Estimates for ideal, clean interfaces

With ML-r2SCAN+rVV10, we obtain for Ce(111) on a BaO-terminated BaSnO<sub>3</sub>(001) (cubic perovskite structure) substrate (remark: this method failed a lab check: a work of adhesion's change between two substrates) a W<sub>sep</sub> of 1.48 J m-2.